Properties predicted by machine learning.

Compound  Symmetry  Case  Functional  Remark  Result
single-layer MoSSe (S side down)/HfTe2  -  -  ML-r²SCAN+rVV10 with HSE06 band edges  this method failed a lab check  electron barrier height 0.50 eV
Y4RuAl12  Im-3m, cubic  -  ML-DFT (r2SCAN)  -  plasma energy ħω_p 3.37 eV
LaInO3/Sr0.5Pb0.5Zr0.75Ti0.25O3 heterojunction, (001) orientation, at the in-plane lattice constant of SrZrO3  -  -  an ML model of a dielectric-dependent hybrid + SOC  this method failed a lab check  barrier height for holes going from LaInO3 to Sr0.5Pb0.5Zr0.75Ti0.25O3 -0.59 eV
Fe3CoGe4Te2S6  P21/c  (101) surface  ML-r²SCAN+rVV10  -  work function φ 5.00 eV
AlGaP (Al content 31.25%)/InGaP (In content 6.25%) heterojunction, (001) orientation, at the in-plane lattice constant of Al0.5625Ga0.4375P  -  -  ML-HSE06 + SOC  this method failed a lab check  barrier height for holes going from Al0.3125Ga0.6875P to In0.0625Ga0.9375P -0.21 eV
β-(Al0.75In0.25)2O3/β-AlGaO3 heterojunction, (001) orientation, at the in-plane lattice constant of β-Al0.25Ga1.75O3  -  -  an ML model of a dielectric-dependent hybrid + SOC  this method failed a lab check  barrier height for electrons going from β-Al1.5In0.5O3 to β-AlGaO3 0.12 eV
SrCa2Be2ZnSi3  Cmcm  (112) surface  ML-DFT (LDA)  -  work function φ 3.73 eV
Zr2Zn  I4/mcm, tetragonal  (100) surface  ML-DFT (r2SCAN)  -  work function φ 3.65 eV
rhombohedral AlF3(10-11) on top of hexagonal ZnTe(10-10)  -  -  ML-r²SCAN+rVV10  this method failed a lab check  ideal work of separation 0.44 J/m2
Y9CuNi2S2  C2/m  -  ML-DFT (r2SCAN)  -  shear modulus 28.1 GPa
Cs3LaNb2O8  P-3m1, trigonal  -  ML-r²SCAN+U  without LO-TO splitting  highest optical phonon frequency at Γ 900 1/cm
Fr6Cs4K6Cd2Br19Cl  P1  -  ML-r²SCAN+rVV10  -  CBM effective mass 0.47 m_0
LaInMoO6  P-31c, trigonal  (10-12) surface, from the bulk band edges  ML-DFT (r2SCAN)  -  ionization potential 7.14 eV
LiAcN  P4/nmm, tetragonal  -  ML-DFT (r2SCAN)  -  shear modulus 27.7 GPa
Hf5CN2  P4/ncc  -  ML-DFT (r2SCAN)  -  shear modulus 117 GPa
CaPt2Ag4  P42/mnm, tetragonal  -  ML-r²SCAN, from the Fermi surface  -  mean plasma frequency 4.77 eV